# Output of a DFT surrogate (not first-principles results)

crystal, functional, remark, conduction band step from Ba0.5Sr0.5ZrO3 to BiAl0.25Sc0.75O3 [eV]
Ba0.5Sr0.5ZrO3/BiAl0.25Sc0.75O3 on NdGaO3(001), an ML model of a dielectric-dependent hybrid with spin–orbit coupling, this method failed a lab check, -0.72